Surrogate-model predictions

TiB2 (10-12) [P6/mmm]/SrS (100) [Fm-3m] interface by ML-predicted r2SCAN+rVV10 (remark: this method failed a lab check: work of separation) -> ideal work of separation (W_sep) 1.42 J/m^2
F-43m SiC(111)A on Fm-3m ZrO2(111) by ML-predicted r2SCAN+rVV10 -> ideal work of separation (W_sep) 3.1 J/m^2
Hf (0001)/B-terminated MgB2 (10−14) by ML-predicted r2SCAN+rVV10 (remark: this method has passed no lab check, and failed one on pairs that react) -> separation work 3.52 J/m^2
La (001)/Ca-terminated CaSnO3 (010) by ML-predicted r2SCAN+rVV10 (remark: this method failed a lab check: a work of adhesion's change between two substrates) -> separation work 1.32 J/m^2
Y(0001) on SnO2(110) (rutile structure) by ML-predicted r2SCAN+rVV10 (remark: this method failed a lab check: a work of adhesion's change between two substrates) -> separation work 5.73 J/m^2
Fddd TiSi2(111) on F-43m ScPdSb(110) by ML-predicted r2SCAN+rVV10 (remark: this method failed a lab check: work of separation) -> ideal work of separation (W_sep) 1.91 J/m^2
RbIO3 (11-20) [R3m]/MgSb2O6 (100) [P42/mnm] interface by ML-predicted r2SCAN+rVV10 -> ideal work of separation (W_sep) 0.87 J/m^2
V8N (110) [P42/mnm]/Cu (111) [Fm-3m] interface by ML-predicted r2SCAN+rVV10 -> ideal work of separation (W_sep) 3.5 J/m^2
Hf (0001) [P63/mmc]/VIr3 (110) [Pm-3m] interface by ML-predicted r2SCAN+rVV10 -> ideal work of separation (W_sep) 5.8 J/m^2
Cs (110) [Im-3m]/Ta2Ni (211) [I4/mcm] interface by ML-predicted r2SCAN+rVV10 -> ideal work of separation (W_sep) 0.92 J/m^2
CuS2 (110) [Pa-3]/Al (100) [Fm-3m] interface by ML-predicted r2SCAN+rVV10 -> ideal work of separation (W_sep) 2.14 J/m^2
HfH2 (112) [I4/mmm]/WSe2 (0001) [P63/mmc] interface by ML-predicted r2SCAN+rVV10 (remark: this method failed a lab check: work of separation) -> ideal work of separation (W_sep) 0.96 J/m^2